LaY2SiGe2Rh2 in Amm2 by ML-r2SCAN -> bulk modulus B 103 GPa
tetragonal CsSb$_{4}$F$_{13}$ in I4/m by ML-HSE06 -> ε$_{inf}$ 2.6
monoclinic AlCsSi$_{2}$O$_{6}$ in Pm by ML-r2SCAN -> ε(0) 5.9
KAcSiSe4 in P-1 by ML-HSE06 -> predicted band gap E$_{g}$ 3.2 eV
cubic BaO(100) on a tetragonal MgF$_{2}$(100) substrate by ML-r2SCAN+rVV10 (remark: this method failed a lab check) -> work of separation W$_{sep}$ 0.3 J/m²
tetragonal GaAu$_{6}$Mg in I4/mmm by ML-r2SCAN -> heat of formation -0.2 eV per atom
melt-quenched amorphous Mg$_{0.52}$Al$_{0.48}$O$_{x}$N$_{y}$ (N/(N+O) = 0.13) by ML-r2SCAN with HSE06's shift (remark: a learned potential made the glass; this method failed a lab check) -> predicted optical band gap (Tauc) 4.1 eV
orthorhombic CrAlPb$_{2}$O$_{5}$ in Ima2 by ML-HSE06 -> ε$_{inf}$ 5.2
tetragonal ScSi$_{3}$N$_{5}$ in I4/m by ML-r2SCAN -> modulus of rigidity 96 GPa
triclinic AgCdZnCs$_{2}$F$_{7}$ in P-1 by ML-r2SCAN, quasi-harmonic to first order -> direction-averaged linear expansion coefficient α$_{L}$(300 K) computed with the r2SCAN functional 20 ppm/°C
PbBe on amorphous HfO2 by ML-r2SCAN (remark: a learned potential made the glass; this method failed a lab check) -> Φ$_{m}$,eff 3.6 eV
1L Bi$_{2}$Te$_{3}$ on a Pd(110) electrode by ML-r2SCAN+rVV10 -> unrelaxed interfacial cleavage energy 2.6 J/m²
monoclinic MgY$_{2}$SiO$_{6}$ in P2$_{1}$/c by ML-r2SCAN+U -> bulk modulus B 190 GPa
rhombohedral PaCe$_{3}$Ca$_{3}$CsAs$_{8}$ in R-3m by ML-r2SCAN -> heat of formation -1.4 eV per atom
CdSiAsP in Cc, Nb on Si's site by ML-r2SCAN with HSE06 band edges (remark: further charges may be stable) -> (0/+) thermodynamic transition level above the valence band edge 0.6 eV
BaSn$_{0.5}$Ti$_{0.5}$O$_{3}$/LaScO$_{3}$ on a (001) Ba$_{0.5}$Pb$_{0.5}$TiO$_{3}$ substrate by an ML model of a dielectric-dependent hybrid + SOC (remark: this method failed a lab check) -> valence-band edge of BaSn$_{0.5}$Ti$_{0.5}$O$_{3}$ above that of LaScO$_{3}$ -0.3 eV